Values estimated by a neural network for possibly hypothetical materials (not first-principles results):

[ML-r²SCAN] HfPd9In2 (#123): ΔEf = -0.62 eV per atom